Learned estimates of DFT results for known or invented materials (not calculations).

Compound	Space group	System	Theory	Remark	Result
intermetallic LiAu3Al3 (2-1-16)	R-3, rhombohedral	-	ML-r2SCAN	-	electron work function 4.15 eV
monolayer MoSe2 on a Pb (111) electrode	-	-	ML-r²SCAN+rVV10 with HSE06 band edges	this method failed a lab check	n-SBH 0.48 eV
ordered Hg0.25Zn0.75Te	Pmn2_1, orthorhombic	P(Te)	ML-HSE06	further charges may be stable	ε(0/1−) − E_v 0.05 eV
intermetallic MgHf4Ir5	F-43m, cubic	-	ML-LDA	-	estimated band gap 0.00 eV
CeB2C (0001)	R-3m, rhombohedral	-	ML-r2SCAN	-	r2SCAN-calculated nitrogen adsorption energy ΔE_N -1.79 eV
non-crystalline Co62Mo14Si24 (at.%)	-	-	ML-r2SCAN	a learned potential made the glass	energy of formation -0.07 eV/atom
amorphous Al2O3–crystalline Mo3Sc interface	-	-	ML-r2SCAN	a learned potential made the glass; this method failed a lab check	effective work function 3.86 eV
Si0.49Al0.32Y0.15Ti0.04O1.05N0.47 glass	-	-	ML-r2SCAN	a learned potential made the glass	estimated E_g (with band tails) 2.79 eV